Estimated by a model fitted to DFT

Formula & Method & Remark & Work of interfacial separation [J/m2] \\
\hline
Pnnm Pd2B(110) on Ibam Ba2ZnBi2(011) & estimated r2SCAN+rVV10 & this method failed a lab check: work of separation & 1.7 \\
WN(0001)/SrO(100) junction & estimated r2SCAN+rVV10 & this method failed a lab check: work of separation & 1.5 \\